{"compound": "InAs1−xPx (x = 0.4375)/InxGa1−xP (x = 0.5), pseudomorphic on InP(001)", "method": "ML-HSE06 with spin–orbit coupling", "remark": "this method failed a lab check", "conduction band offset of In0.5Ga0.5P with respect to InAs0.5625P0.4375 [eV]": 0.45}
{"compound": "Zn0.0625Cd0.9375Te/In0.875Ga0.125Sb on InSb(001)", "method": "ML-HSE06 with spin–orbit coupling", "remark": "this method failed a lab check", "conduction band offset of In0.875Ga0.125Sb with respect to Zn0.0625Cd0.9375Te [eV]": -0.56}
{"compound": "InP/GaAs1−xSbx (x = 0.6875), pseudomorphic on InP(001)", "method": "ML-HSE06 with spin–orbit coupling", "remark": "this method failed a lab check", "conduction band offset of GaAs0.3125Sb0.6875 with respect to InP [eV]": 0.26}
{"compound": "InxGa1−xAs (x = 0.125)/In0.1875Ga0.8125As0.9375Sb0.0625, pseudomorphic on Ge(110)", "method": "ML-HSE06 with spin–orbit coupling", "remark": "this method failed a lab check", "conduction band offset of In0.1875Ga0.8125As0.9375Sb0.0625 with respect to In0.125Ga0.875As [eV]": -0.05}
{"compound": "InAs/AlAs1−xPx (x = 0.375), pseudomorphic on GaSb(001)", "method": "ML-HSE06 with spin–orbit coupling", "remark": "this method failed a lab check", "conduction band offset of AlAs0.625P0.375 with respect to InAs [eV]": 0.65}
{"compound": "GaAs/In0.5625Ga0.4375As0.25P0.75, pseudomorphic on AlAs0.5625P0.4375(001)", "method": "ML-HSE06 with spin–orbit coupling", "remark": "this method failed a lab check", "conduction band offset of In0.5625Ga0.4375As0.25P0.75 with respect to GaAs [eV]": -0.06}
{"compound": "Cd0.375Mg0.625Te/CdS0.125Te0.875 on CdTe(110)", "method": "ML-HSE06 with spin–orbit coupling", "remark": "this method failed a lab check", "conduction band offset of CdS0.125Te0.875 with respect to Cd0.375Mg0.625Te [eV]": -0.79}
{"compound": "AlxGa1−xAs (x = 0.3125)/Si, pseudomorphic on GaAs(001)", "method": "ML-HSE06 with spin–orbit coupling", "remark": "this method failed a lab check", "conduction band offset of Si with respect to Al0.3125Ga0.6875As [eV]": -0.82}